{"formula": "NaLa6Te5C4", "sg": "P1", "xc": "ML-r²SCAN+rVV10", "plasma frequency [eV]": 1.42}